Surrogate-model predictions

NbPd3 (112)/BaMg2Sb2 (0001) / surrogate r2SCAN+rVV10 (remark: this method failed a lab check: work of separation) / interface separation energy: 1.89 J/m²
Im-3m Mo(100) on F-43m YNiBi(110) / surrogate r2SCAN+rVV10 (remark: this method failed a lab check: work of separation) / interface separation energy: 2.82 J/m²
Pnma Ir3Si4(100) on P-3m1 Ti2O(01-11) / surrogate r2SCAN+rVV10 / interface separation energy: 3.43 J/m²
CoSn2 (110)/KN3 (112) / surrogate r2SCAN+rVV10 (remark: this method failed a lab check: work of separation) / interface separation energy: 0.36 J/m²
Fm-3m Cu(111) on Pnma SrY2O4(100) / surrogate r2SCAN+rVV10 (remark: this method failed a lab check: work of separation) / interface separation energy: 0.79 J/m²
NiF2 (100)/Tm2O2S (01-11) / surrogate r2SCAN+rVV10 / interface separation energy: 0.82 J/m²
Fm-3m SrF2(110) on P21/c Ca3WO6(10-1) / surrogate r2SCAN+rVV10 / interface separation energy: 1.11 J/m²
Nb3Pt (110)/Hf3Ge2 (110) / surrogate r2SCAN+rVV10 / interface separation energy: 4.63 J/m²
BP (111)B/V2O5 (001) / surrogate r2SCAN+rVV10 / interface separation energy: 1.43 J/m²
Tm2O2S (0001)/hexagonal ZnS (0001)B / surrogate r2SCAN+rVV10 / interface separation energy: 0.57 J/m²
In (101)/Nb2C (0001) / surrogate r2SCAN+rVV10 (remark: this method has passed no lab check, and failed one on pairs that react) / work of interfacial separation per unit area: 3.27 J/m²
Fm-3m YSb(100) on Pbam Y4C5(010) / surrogate r2SCAN+rVV10 / interface separation energy: 1.52 J/m²